ML-r²SCAN+rVV10 predicts that NaYI4 (P2/c) has an average electron effective mass of 1.62 m0.
ML-DFT-r2SCAN predicts that Ga3Cu5 (P21) has an E_f of -0.05 eV per atom.
ML-DFT-r2SCAN predicts that a neutral C vacancy in TmHfC2 (R-3m) (C-rich) has a formation energy E_f of -0.20 eV.
ML-r²SCAN+rVV10 gives La3SbCo (Pm-3m) an E_f of -0.60 eV per atom.
ML-rev-vdW-DF2 predicts that GaPuF6 (R-3m) has an E_f of -3.27 eV per atom.
ML-r²SCAN+rVV10 predicts that cubic GaN (100) grown on tetragonal Ca4As2O (001) (remark: this method failed a lab check) has a work of interfacial separation of 2.36 J/m2.
ML-DFT-r2SCAN predicts that a neutral missing N atom in YScVN3 (P3m1) (N-rich limit) has a formation energy E_f of 2.58 eV.
ML-r²SCAN+rVV10 gives bilayer CaBr2O4 (remark: this method failed a lab check) an interlayer separation energy of 0.364 J/m2.